# Properties predicted by machine learning for possibly hypothetical materials (not first-principles results)

an YInTeSe(10-11) slab (space group R3m) (from the bulk band edges) was studied in ML-r2SCAN+rVV10, where its ionization energy equals 3.90 eV.

a PdGa2O5(10-11) slab (space group R-3m) (from the bulk band edges) was studied in ML-r2SCAN+U, where its ionization energy equals 7.25 eV.

a CaZn2Se3(010) slab (space group Cc) (from the bulk band edges) was studied in ML-r2SCAN+rVV10, where its ionization energy equals 5.62 eV.

Within ML-r2SCAN+rVV10, an AgAuSc2O4(010) slab (space group Pmmn) (from the bulk band edges) is found to have an ionization energy of 4.98 eV.

a Ca2Rh3O8(110) slab (space group C2/m) (from the bulk band edges) was studied in ML-hybrid DFT (HSE06), where its ionization energy equals 5.92 eV.

Within ML-r2SCAN+rVV10, a GeSb2Se4(0001) slab (space group R-3m) (from the bulk band edges) is found to have an ionization energy of 5.01 eV.

Within ML-DFT (r2SCAN), a SbON(100) slab (space group P2_1/c) (from the bulk band edges) is found to have an ionization energy of 5.81 eV.

Within ML-r2SCAN+rVV10, a Ca3Si2Sb4(021) slab (space group C2/c) (from the bulk band edges) is found to have an ionization energy of 4.10 eV.

Within ML-hybrid DFT (HSE06), an YMoN3(010) slab (space group Ama2) (from the bulk band edges) is found to have an ionization energy of 6.34 eV.

Within ML-r2SCAN+rVV10, the (010) surface of SrSc2Se4 (space group Cmcm) (from the bulk band edges) is found to have an ionization energy of 5.13 eV.

The (101) surface of NbAl3As2Pt3O18 (space group P1) (from the bulk band edges) was studied in ML-hybrid DFT (HSE06), where its ionization energy equals 7.96 eV.

Within ML-DFT (r2SCAN), the (001) surface of MoO2Cl2 (space group Fmm2) (from the bulk band edges) is found to have an ionization energy of 8.12 eV.